Compound; Space group; System; Method; Remark; Result
film of amorphous Be0.7Y0.3O1.15 on 1L MoS2; -; -; ML-r2SCAN with hybrid band edges; "a learned potential made the glass; this method failed a lab check"; conduction band discontinuity (Be0.7Y0.3O1.15 relative to MoS2) 3.67 eV
Cu host with As solute at T = 750 K; -; -; ML-r²SCAN; -; grain boundary segregation free energy -0.59 eV
Ac1 Te2 Tl1; P42/mcm; -; ML-HSE; -; predicted VBM–CBM gap 1.36 eV
Co1 Ti6 Zn5; Immm; -; ML-r²SCAN; -; ΔHf -0.24 eV/atom
YNi/AlN(000-1); -; -; ML-r2SCAN with HSE06 band edges; this method failed a lab check; electron Schottky barrier 2.18 eV
K2 Li2 Se4 Ti1; P1; -; ML-r2SCAN+rVV10; without LO-TO splitting; maximum zone-center phonon frequency (no LO-TO splitting) 425 cm-1
TiMoN; P4/nmm; (001) surface; ML-r2SCAN+rVV10; -; work function 3.08 eV
(132) Co5 Mg3 surface; I4/m; -; ML-r²SCAN; -; OH adsorption energy using the regularized-restored SCAN (r²SCAN) functional -1.70 eV
melt-quenched amorphous SbPSe (atomic ratio Sb:P:Se = 23:29:48); -; -; ML-r2SCAN+rVV10; a learned potential made the glass; formation energy E_f -0.05 eV/atom
rhombohedral CaCO3(10-14) contacted by trigonal Ni2In3(10-10); -; -; ML-r2SCAN+rVV10 with HSE06 band edges; this method failed a lab check; electron Schottky barrier 3.25 eV
Fm-3m CaO(100) on I-42d ZnGeP2(110); -; -; ML-r2SCAN+rVV10 with HSE06 band edges; -; valence band step from ZnGeP2 to CaO -1.53 eV
Ir1 Na1 O8 S2; C2/m; -; ML-r2SCAN+rVV10; -; ΔHf -1.40 eV/atom
Ir1 P1 S1; P213; Va_S migration, ion charge: -2, path: the easiest; ML-HSE06 on a learned potential's paths; -; migration barrier 3.32 eV
AgGaSnO2; P1; -; ML-r2SCAN+rVV10; -; predicted VBM–CBM gap 0.00 eV
junction between InGaN (In fraction 0.0625) and AlGaN (Al fraction 0.8125) grown on Al0.75Ga0.25N(0001); -; -; ML-HSE06 with spin–orbit coupling; this method failed a lab check; conduction band step from In0.0625Ga0.9375N to Al0.8125Ga0.1875N 1.27 eV
a-SiO2/a-HfO2 heterostructure with a ternary oxide interlayer of 75 cation% Gd and 25 cation% Lu; -; -; ML-r²SCAN; "a learned potential made the glass; this method failed a lab check; the HfO2 is largely crystalline"; Vt shift -0.395 V
junction between ZnSeTe (Te fraction 0.3125) and InGaP (In fraction 0.625) grown on GaAs(001); -; -; ML-HSE06 with spin–orbit coupling; this method failed a lab check; conduction band step from ZnSe0.6875Te0.3125 to In0.625Ga0.375P -0.22 eV
Si0.1875Ge0.78125Sn0.03125/Si on Ge(110); -; -; ML-HSE06 with spin–orbit coupling; this method failed a lab check; conduction band step from Si0.1875Ge0.78125Sn0.03125 to Si -0.45 eV
NaTaO3/CaSnO3 on La0.5Bi0.5AlO3(001); -; -; an ML model of a dielectric-dependent hybrid with spin–orbit coupling; this method failed a lab check; valence band step from CaSnO3 to NaTaO3 0.37 eV
SiO2(100) [P41212] contacted by fcc Cu(110); -; -; ML-r2SCAN+rVV10 with HSE06 band edges; this method failed a lab check; electron Schottky barrier 3.59 eV
Ga5 Mn6; P63/mmc; -; ML-r²SCAN; -; free-carrier plasma frequency 2.55 eV
cubic Laves phase NdPt2(110)/zircon-type HfSiO4(101); -; -; ML-r2SCAN+rVV10; this method failed a lab check; work of separation (WoS) 2.10 J/m^2
junction between In0.25Al0.75As0.3125P0.6875 and AlAsP (P fraction 0.6875) grown on Al0.375Ga0.625As(001); -; -; ML-HSE06 with spin–orbit coupling; this method failed a lab check; valence band step from AlAs0.3125P0.6875 to In0.25Al0.75As0.3125P0.6875 0.07 eV
Co4 Mn1 Sc1 V2; P4/mmm; -; ML-GGA-PBEsol; -; predicted VBM–CBM gap 0.00 eV
Ga in Au at 500 K; -; -; ML-r²SCAN; -; grain boundary segregation free energy -0.29 eV
amorphous HfSiO4 covered by Mo3Y; -; -; ML-r²SCAN; a learned potential made the glass; unrelaxed W_sep 2.26 J/m^2
Rb4Na6Se5O15; Ama2; -; ML-r²SCAN; -; static dielectric constant 7.3
Cu1 La1 O6 Sr1 Zn1; Pc; -; ML-r²SCAN; -; bulk modulus 133 GPa
(100) Ag6 Al1 Li2 surface; P42/mnm; -; ML-r²SCAN; -; work function 3.79 eV
melt-quenched amorphous AgGeTe (atomic ratio Ag:Ge:Te = 47:4:49); -; -; ML-r2SCAN+rVV10; a learned potential made the glass; Young modulus 34.9 GPa
film of amorphous Zr0.7Al0.3O1.13N0.48 on GaN; -; -; ML-r2SCAN with hybrid band edges; "a learned potential made the glass; this method failed a lab check"; conduction band discontinuity (Zr0.7Al0.3O1.13N0.48 relative to GaN) 0.91 eV
BaTeF6; Fdd2; -; ML-DD-RSH-CAM with spin-orbit coupling; -; predicted VBM–CBM gap 9.71 eV